Approximate values from a learned model for real and hypothetical materials (not simulated directly):

- Zn2Ga3Pd9Ru6 (space group I4/mmm), (101) surface: ML-r2SCAN meta-GGA work function Φ 4.67 eV
- In$_{8}$Mo$_{5}$Te$_{26}$ (space group Ama2): ML-r²SCAN+rVV10 estimated band-gap energy 0.53 eV
- Zr$_{5}$Al$_{2}$C$_{3}$ (space group P2$_{1}$/m): ML-r2SCAN meta-GGA (remark: without LO-TO splitting) highest optical phonon frequency at Γ 617 1/cm
- Al$_{0.875}$Ga$_{0.125}$P$_{0.6875}$Sb$_{0.3125}$/AlAs, coherently strained to (001)-oriented GaAs: ML-HSE06 + SOC (remark: this method failed a lab check) band offset VBM(Al$_{0.875}$Ga$_{0.125}$P$_{0.6875}$Sb$_{0.3125}$) − VBM(AlAs) 0.45 eV
- Sr$_{2}$Zn$_{2}$O$_{2}$SeS (space group P3m1), N dopant on a S site, in the growth limit that most favours this defect: ML-r²SCAN with HSE06 band edges (remark: further charges may be stable) ΔH$_{f}$ (E$_{F}$ = E$_{VBM}$ + E$_{g}$/2) 2.02 eV
- CaTiSeO$_{6}$ (space group Pmmm): ML-r2SCAN meta-GGA (remark: without LO-TO splitting) highest optical phonon frequency at Γ 784 1/cm
- C8H20LuNaO4 (space group P21212): ML-r²SCAN+rVV10 (remark: without LO-TO splitting) highest optical phonon frequency at Γ 3282 1/cm
- Am$_{2}$Ta$_{2}$O$_{7}$ (space group Fd$\bar{3}$m): ML-r2SCAN meta-GGA intrinsic resistivity at 300 K 93 micro-ohm cm
- Pb(111) on Zr-ended SrZrO3(101) (orthorhombic perovskite structure): ML-r²SCAN+rVV10 (remark: this method failed a lab check) ideal work of separation 0.58 J/m2
- Y$_{3}$Ag$_{4}$Ge$_{4}$ (space group Immm): ML-r2SCAN meta-GGA estimated band-gap energy 0.00 eV
- Cu$_{2}$Sn$_{4}$HgPdO$_{13}$ (space group Fmm2): ML-r2SCAN meta-GGA r2SCAN-calculated ε$_{inf}$ 5.81
- 1L-arsenene/Mo(111) interface: ML-r²SCAN+rVV10 unrelaxed work of separation W$_{sep}$ 4.41 J/m2